ML-r2SCAN gives gallium copper germanide (Ga2Cu6Ge3) in P-62m a DOS at E_F of 0.298 per eV per atom.
ML-HSE06 predicts that SrAgBMoO6 in P21 has a refr. index of 1.93.